# Neural-network predictions for known or invented materials (not calculations)

crystal; functional; remark; effective work function [eV]
largely disordered CdLu–amorphous ZrO2 interface; ML-DFT (r2SCAN); "a learned potential made the glass; this method failed a lab check"; 3.49
LuTc–amorphous Al2O3 interface; ML-DFT (r2SCAN); "a learned potential made the glass; this method failed a lab check"; 3.45